Estimates, from a fitted model

# ML-estimated volume per atom [Å^3]; ML-estimated thermal conductivity [W m⁻¹ K⁻¹]; ML-estimated linear thermal expansion coefficient [10⁻⁶/K]
Ca₂Pt(OH)₈ = 8.98 1.76 19.1
Cs₃YbV₂O₈ (cesium ytterbium vanadium oxide) (P3̄m1) = 18.73 1.71 14.7
Sr₂Si₂As₂OF₂ = 19.26 2.09 16.1
NiH₈S₆O₄ = 13.24 1.55 24.8
SrSnIr = 23.9 10.7 12.8
Hf5O8 = 12.06 8.7 7.4
Yb2Co15Si9 = 12.07 9.8 10.5
LiNa₃Ti₃O₃ (lithium sodium titanium oxide) = 14.25 3.26 22.5
CaTa₂H₂B₂O₁₀ = 10.77 2.34 7.4
SrHfB₂O₆ = 12.01 4.74 7.2
PrH₃PbCrS₇ = 19.37 0.77 14.6
Hf-Au compound HfAu₂ = 18.02 10.9 10.7
SnICl = 31.5 0.67 28.1
LuO(OH) = 10.62 4.24 10.1
Cmce CsHf6I14 = 35.2 0.95 24.1
Zn₃Te (zinc telluride) = 21.7 12.5 19.0
CaSn2P2 = 24.1 2.77 13.9
C₁₂Cr₂F₂₁S₂ = 13.72 1.54 27.0
V-Fe-Ir compound V₈Fe₄Ir = 12.88 10.0 9.3
Fe₄Cu₃BiO₁₂ (iron copper bismuth oxide) = 10.04 5.9 8.9
Ti₂C₀.₉B₀.₁S = 12.56 24.3 9.7
LaMn₄Cu₃S₁₂ (lanthanum manganese copper sulfide) = 18.21 1.63 11.6
K₂NbAsO₆ = 15.58 2.20 21.1
Rb₄Ga₆S₁₁ (rubidium gallium sulfide) = 26.2 1.62 20.4